Machine-learning estimates, not calculations

| Crystal | Case | Theory | Binding energy with pair and constituents neutral [eV] |
|---|---|---|---|
| sapphire (Al2O3) | extra, interstitial Mn atom beside substitutional Cu on the Al sublattice | surrogate HSE06 | 6.36 |